Estimated by a model fitted to DFT

Calculations on diffusion of the N_Si-Vac_Si complex in 4H-silicon carbide [P63mc] (neutral) with estimated DFT-r2SCAN yield a migration barrier of 6.45 eV.